# Predictions of a model fitted to DFT for possibly hypothetical materials (not calculations)

## Ce₂SiI₂ (space group R-3m, rhombohedral)
ML-r²SCAN+rVV10 results
mh*: 6.0 m0

## Al₂Sr₂O₅ (space group Ima2, orthorhombic)
ML-r²SCAN+rVV10 results
mh*: 1.25 m0

## FeInCa₂S₅ (space group Pnma, orthorhombic)
ML-r²SCAN+rVV10 results
mh*: 2.59 m0

## Mg3Cr2O9 (space group Cmcm)
ML-r2SCAN results
mh*: 3.5 m0

## Sr2CdTe2F2 (space group P-4m2)
ML-r2SCAN results
mh*: 0.80 m0

## Rb2GeBr6 (space group Fm-3m)
ML-r²SCAN+rVV10 results
mh*: 1.44 m0

## ordered ZnTe₀.₂₅S₀.₇₅ (space group P-43m, cubic)
ML-r²SCAN+rVV10 results
mh*: 0.66 m0

## HfCe₂Ca₃As₆ (space group C2/m, monoclinic)
ML-r²SCAN+rVV10 results
mh*: 0.96 m0

## BiP₃S₆ (space group P2₁/m, monoclinic)
ML-r²SCAN+rVV10 results
mh*: 1.15 m0

## Rb₄P₉Pt₃Rh (space group Cmm2, orthorhombic)
ML-r²SCAN+rVV10 results
mh*: 0.65 m0

## In₂Ge₂S₃ (space group R32, rhombohedral)
ML-r²SCAN+rVV10 results
mh*: 0.47 m0

## RbAlF₄ (rubidium tetrafluoroaluminate) (space group Pmmn, orthorhombic)
ML-r2SCAN results
mh*: 7.6 m0